A fitted model's guesses for materials that may not exist (not first-principles results).

We ran ML-r²SCAN+U and HSE06 on V2Fe5O12 in Pmn21, orthorhombic and found that its size of hydrostatic d is 2.04 pC/N.
We ran ML-r²SCAN on Mg2Ge2As3N in C2 and found that its size of hydrostatic d is 0.73 pC/N.
We ran ML-r²SCAN on ZnRb2GeO4 in Pc, monoclinic and found that its size of hydrostatic d is 1.07 pC/N.
We ran ML-r²SCAN+rVV10 and r²SCAN on SnHAsO3 in Cc and found that its size of hydrostatic d is 22.12 pC/N.
We ran ML-r²SCAN+rVV10 and r²SCAN on gallium(III) sulfide (Ga2S3) in Imm2, orthorhombic and found that its size of hydrostatic d is 1.59 pC/N.
When GaScBa2S5 in Cmc21, orthorhombic is calculated with ML-r²SCAN, the size of hydrostatic d is 1.87 pC/N.
When I2OF5 in P1, triclinic is calculated with ML-r²SCAN+U and HSE06, the size of hydrostatic d is 18.51 pC/N.
We ran ML-r²SCAN+U and HSE06 on Zr11VO24 in Pmm2 and found that its size of hydrostatic d is 0.38 pC/N.
When nickel metavanadate (NiV2O6) in Cm, monoclinic is calculated with ML-r²SCAN+U and HSE06, the size of hydrostatic d is 5.89 pC/N.
We ran ML-r²SCAN on ordered Sc0.5Al0.5N in Pmc21, orthorhombic and found that its size of hydrostatic d is 16.90 pC/N.
We ran ML-r²SCAN on HPaO3 in R3c, rhombohedral and found that its size of hydrostatic d is 10.82 pC/N.
When ABBF (NH4Be2(BO3)F2) in R3, rhombohedral is calculated with ML-r²SCAN+rVV10 and r²SCAN, the size of hydrostatic d is 5.27 pC/N.